Approximate values: calculated results with some random noise added.

Q: What is the approximate HSE06 + SOC conduction band offset (In0.6875Ga0.3125Sb relative to In0.625Al0.375Sb) for the InxAl1−xSb (x = 0.625)–InxGa1−xSb (x = 0.6875) heterointerface (substrate: In0.625Al0.375Sb(001))? A: about -0.76 eV.
Entry for crystalline Hf3WC4 on amorphous Al2O3 (remark: a learned potential made the glass; doubtful): approximate r2SCAN with HSE06 band edges p-type Schottky barrier height = about 3.87 eV.
For Co migration by the interstitial mechanism in YF3 (Pnma, orthorhombic, charge 0, unpaired electrons: 1), the approximate DFT-r2SCAN [0 1 0] migration barrier is 0.07 eV.
The table lists the approximate DFT-r2SCAN E_seg (relative to bulk Al0.25Ga0.75As) for H as an interstitial at the interface of Al0.25Ga0.75As on GaAs(001) (1.56×10¹⁴ per cm²) as about -0.01 eV.
The conduction band offset (CuAlO2 relative to MgAl2O4) obtained with approximate r2SCAN+rVV10 with HSE06 band edges for CuAlO2(10-10) (P63/mmc) deposited on MgAl2O4(100) (Fd-3m) is about -1.0 eV.
Modelling Ga on Cd's site next to Na on Cd's site in zinc-blende CdTe (F-43m) with approximate DFT-HSE06, one finds that the complex binding energy (Fermi energy at mid-gap, positive if bound) is 0.09 eV.
The complex binding energy (Ga_Al^0 + Hf_Al^- -> (Ga_Al-Hf_Al)^-, positive if bound) obtained with approximate PBE0 for the (Ga_Al + Hf_Al) complex in aluminum nitride is about -0.1 eV.
Property: n-type Schottky barrier height; system: the ScGa/BeTe(001) contact (remark: this method failed its lab check); approximate r2SCAN with HSE06 band edges value: about 1.0 eV.
For the metastable (+/0) level's depth below the conduction band minimum for the (C_O + Li_Ga) complex in β-gallium oxide (#12) (remark: C_O–Li_Ga(0) has rearranged away from the named sites), the approximate DFT-HSE06 value is 0.53 eV.
This section concerns Al replacing Ga at the interface between InAs and the GaSb(001) substrate (2D concentration of 1.33×10¹⁴ atoms per cm²), whose impurity energy on the Ga sublattice in the fourth atomic plane of GaSb, referenced to the principal interfacial site in approximate DFT-HSE06 is about 0.0 eV.
The entry for Sn_Ge or Sn_Si at the interface between Si and the Si0.75Ge0.25(001) substrate (2D concentration of 1.66×10¹⁴ atoms per cm²) (remark: the alloy is an ordered stand-in) records the approximate DFT-HSE06 solute segregation energy ΔE_seg referenced to a bulk-like site in Si as 0.0 eV.
For a system consisting of the N-terminated Ta2N(−12−11) (ε-Fe2N type)/CuAu(101) interface, the approximate r2SCAN+rVV10 work of interfacial separation per unit area is about 2.74 J m-2.
